Rough figures, taken from calculations and perturbed at random

zinc-blende SiGe (F-43m), Sn on Ge's site next to interstitial F, an ordered alloy; approximate HSE (remark: Sn_Ge(0) can rearrange into a lower defect; F_i can rearrange into a lower defect); binding energy (positive if they attract) (Fermi level at mid-gap): 0.02 eV
In2O3 (Ia-3, no. 206), Cl hopping between interstitial positions, bixbyite, +1 charge state; approximate HSE; migration barrier (in all three dimensions): 1.73 eV
GeO2 (P3121, no. 152), Ca hopping between interstitial positions, α-quartz, +2 charge state; approximate r²SCAN; migration barrier (along [0 0 1]): 0.43 eV
monoclinic ZrO2 (P21/c), Al on Zr's site next to N on O's site; approximate HSE; binding energy (positive if they attract) (Fermi level at the conduction band's bottom): -0.41 eV
low quartz (SiO2), Al_Si–B_Si pair; approximate HSE; binding energy (positive if they attract) (Al_Si(-1) + B_Si(-1) → Al_Si–B_Si(-2)): -1.2 eV
InGaZnO4 (P2/m), La migration by the interstitial mechanism, ordered crystalline, charge +3; approximate r²SCAN (remark: In r2SCAN another form that isn't compact lies up to 0.5 eV below the one that the barrier counts from); migration barrier (along [0 1 0]): 2 eV
2H-MoS2, V_Mo–V_S pair; approximate HSE; binding energy (positive if they attract) (between neutral defects): 2.38 eV
zircon-type ZrSiO4, La_Zr–P_Si pair; approximate HSE; binding energy (positive if they attract) (Fermi level at the valence band's top): 0 eV
zincblende BAs, C_As–V_B pair; approximate HSE; binding energy (positive if they attract) (C_As(-1) + v_B(0) → C_As–v_B(-1)): 0.31 eV
wurtzite GaN (P63mc), Mn on Ga's site next to interstitial Be; approximate HSE; binding energy (positive if they attract) (Fermi level at mid-gap): 1.49 eV
bixbyite Y2O3, N_O–H_i pair; approximate HSE; transition level above valence band (+4/+3): 0.72 eV
Ge, H_i–O_i pair; approximate HSE (remark: at or just beyond a band edge in HSE06); transition level below conduction band (+1/-1): -0.61 eV
2H-WSe2 (P63/mmc), Cl on Se's site next to a vacancy of Se; approximate HSE; transition level below conduction band (+1/0): 0.37 eV
AlN (P63mc), Mn migration by the interstitial mechanism, wurtzite, charge +1; approximate HSE (remark: The lowest form's or the saddle's largest moves, in the smaller cell and then in HSE06, add up to over 0.8 Å, so HSE06's value is less sure; At the highest saddle the closed shell isn't the lowest electronic state; If the spin changes on the way, to 4 unpaired electrons, the barrier in r2SCAN could be as low as 0.92 eV; If the spin changes on the way, to 4 unpaired electrons, the barrier in HSE06 could be as low as 0.72 eV; If the spin changes on the way, to 2 unpaired electrons, the barrier in r2SCAN in the smaller cell could be as low as 1.69 eV); migration barrier (within the (0 0 1) plane): 3.66 eV
ordered Hf0.5Zr0.5O2 (Pc, no. 7), Ga_Hf–Ta_Hf pair, ordered arrangement of the alloy atoms; approximate HSE; binding energy (positive if they attract) (Ga_Hf(-1) + Ta_Hf(+1) → Ga_Hf–Ta_Hf(0)): 0.42 eV
ordered In0.5Ga0.5As (P-4m2, no. 115), Ge hopping between interstitial positions, ordered zinc-blende, +2 charge state; approximate r²SCAN; migration barrier (within the (0 0 1) plane): 1.03 eV
4H-SiC (P63mc, no. 186), As_Si–V_C pair; approximate HSE; binding energy (positive if they attract) (As_Si(+1) + v_C(+1) → As_Si–v_C(+2)): 1.16 eV
beta-Si3N4 (P63/m, no. 176), Ge_Si–V_Si pair; approximate HSE (remark: Ge_Si–v_Si can rearrange into a lower defect; v_Si can rearrange into a lower defect); binding energy (positive if they attract) (Ge_Si(0) + v_Si(-1) → Ge_Si–v_Si(-1)): 0.25 eV
Rh, Rh-vacancy-assisted migration of Rh-site Mg; approximate r²SCAN; migration barrier (in all three dimensions): 1.2 eV
m-HfO2, F_O–H_i pair; approximate HSE; transition level above valence band (0/-2): 5.65 eV
BN (F-43m, no. 216), Mg_B–V_B pair; approximate HSE (remark: Mg_B–v_B(0) can rearrange into a lower defect; Mg_B–v_B can rearrange into a lower defect); transition level above valence band (0/-1): 2 eV
fluorite CaF2, La_Ca–Y_Ca pair; approximate HSE; binding energy (positive if they attract) (La_Ca(0) + Y_Ca(+1) → La_Ca–Y_Ca(+1)): 0.43 eV
WS2 (P63/mmc, no. 194), Ca hopping between interstitial positions, bulk 2H, +2 charge state; approximate HSE (remark: r2SCAN's barrier changed by -0.29 eV from the smaller supercell to the larger, so it may not be converged in the cell's size); migration barrier (within the (0 0 1) plane): 1.18 eV
SrTiO3 (I4/mcm, no. 140), Mn hopping between interstitial positions, tetragonal, +2 charge state, unpaired electrons: 3; approximate r²SCAN (remark: If the spin changes on the way, to 5 unpaired electrons, the barrier in r2SCAN in the smaller cell could be as low as 1.53 eV); migration barrier (in all three dimensions): 2.38 eV